Properties predicted by machine learning for possibly hypothetical materials (not calculations):

Calculations on Zr3GeO8(101) (I-42m) with a Pb(111) (Fm-3m) overlayer with ML-r²SCAN+rVV10 yield a closest atomic contact across the interface of 2.5 Å.

With ML-r²SCAN+rVV10, we obtain for ZnTe(100) (F-43m) with a Ga(100) (Cmce) overlayer a closest atomic contact across the interface of 2.5 Å.

Calculations on SrO2(001) (I4/mmm) with a TbZn(100) (Pm-3m) overlayer with ML-r²SCAN+rVV10 yield a closest atomic contact across the interface of 2.1 Å.

With ML-r²SCAN+rVV10, we obtain for HfO2(100) (P42/nmc) with a Mo2N(101) (I41/amd) overlayer a closest atomic contact across the interface of 2.1 Å.

Calculations on TiB(101) (Pnma) with a Dy(0001) (P63/mmc) overlayer, fit 4 with ML-r²SCAN+rVV10 yield a closest atomic contact across the interface of 2.5 Å.

Calculations on R-3 MgTiO3(0001) on P-3m1 ZrSe2(0001) with ML-r²SCAN+rVV10 yield a closest atomic contact across the interface of 2.8 Å.

Calculations on Ru(10-10) (P63/mmc) with a Ti5Si3(10-11) (P63/mcm) overlayer with ML-r²SCAN+rVV10 yield a closest atomic contact across the interface of 2.3 Å.

With ML-r²SCAN+rVV10, we obtain for Cu3VS4(110) (P-43m) with a CaCN2(01-12) (R-3m) overlayer a closest atomic contact across the interface of 1.9 Å.

With ML-r²SCAN+rVV10, we obtain for GaAs(110) (F-43m) with a ZnF2(110) (P42/mnm) overlayer a closest atomic contact across the interface of 2.0 Å.

Calculations on Ru(10-11) (P63/mmc) with a NiAl(110) (Pm-3m) overlayer, fit 2 with ML-r²SCAN+rVV10 yield a closest atomic contact across the interface of 2.4 Å.

With ML-r²SCAN+rVV10, we obtain for SrCaSn(001) (Pnma) with a MgMoN2(10-12) (P63/mmc) overlayer, fit 2 a closest atomic contact across the interface of 2.4 Å.

With ML-r²SCAN+rVV10, we obtain for P6/mmm CoSn(0001) on F-43m GaAs(110) a closest atomic contact across the interface of 2.3 Å.